# Properties predicted by machine learning for known or invented materials (not simulated directly)

We ran ML-r2SCAN+rVV10 on H12C7N3O5(001) in P-1, no. 2 and found that its surface energy σ is 0.21 J/m².

We ran ML-r2SCAN with HSE06's shift on non-crystalline Hf–Sc–O–N (26.2 at.% Hf, 11.8 at.% Sc, 45.9 at.% O and 16.1 at.% N) (remark: a learned potential made the glass; this method failed a lab check) and found that its predicted band gap energy by the Tauc method is 3.73 eV.

We ran ML-r2SCAN+rVV10 on Cs2Ca3InCu3Br12 in C2, no. 5 and found that its hole eff. mass is 7.3 m₀.

When the (100) surface of Er2O2Te in I4/mmm (from the bulk band edges) is calculated with ML-r²SCAN (remark: 4f levels left out), the valence band maximum below the vacuum level is 3.98 eV.

We ran ML-r2SCAN+rVV10 on Pd3V2S8 in P-3m1, no. 164 (at T = 300 K) and found that its lattice thermal conductivity without isotope scattering is 2.76 W/(m·K).

When HfNb3C4 in R-3m, no. 166 is calculated with ML-GGA-PBEsol, the resistivity ρ at 300 K is 27.0 μΩ·cm.

When CaIn2Te4 in R-3m, no. 166 is calculated with ML-HSE06, the high-frequency dielectric constant ε∞ is 7.44.

We ran ML-r2SCAN+rVV10 on double-layer Bi (remark: this method failed a lab check) and found that its work of adhesion is 0.374 J/m².